Estimates, from a fitted model

Sr0.3Li3Ca0.7MnN3 (R-3) (room temperature) — ML-estimated lattice parameter a: 5.195 Å
Ga2Mn3O12Si3 (room temperature) — ML-estimated shear modulus: 80 GPa
R-3 Eu4Ti3O12 (room temperature) — ML-estimated linear coefficient of thermal expansion: 4.3 10⁻⁶/K
TaRhF2O6 (room temperature) — ML-estimated forbidden gap: 1.84 eV
LiErTe0.15Se1.85 (room temperature) — ML-estimated forbidden gap: 2.90 eV
Sr0.66Ce0.34Pb3 (room temperature) — ML-estimated Debye temperature: 150 K
Cs4Mo2V2O13 (room temperature) — ML-estimated bulk modulus: 30.1 GPa
Lu2Ir2S7 (room temperature) — ML-estimated average volume per atom: 18.14 Å³
NaAl2.9Ge0.1 (room temperature) — ML-estimated linear coefficient of thermal expansion: 25.4 10⁻⁶/K
Zn3.17Cd0.83Se4 (room temperature) — ML-estimated effective mass: 0.14 m0
Ge0.85Si0.15O2 (room temperature) — ML-estimated indentation hardness: 6.0 GPa
Ba3CaO6Pd (R-3c) (room temperature) — ML-estimated lattice parameter a: 9.38 Å
As3Ir5 (room temperature) — ML-estimated temperature of fusion: 1472 K
BeAl1.98Cr0.02O4 (room temperature) — ML-estimated thermal conductivity: 41.6 W/(m K)
Ni0.0368Fe0.8832Cr2B4 [Fd-3m] (room temperature) — ML-estimated bulk modulus: 255 GPa
KB3Se5 (room temperature) — ML-estimated forbidden gap: 2.73 eV